Estimated by a model fitted to DFT

Fm-3m VN(100) on P6/mmm YGa2(0001) | ML-r²SCAN+rVV10 | separation work: 2.14 J/m^2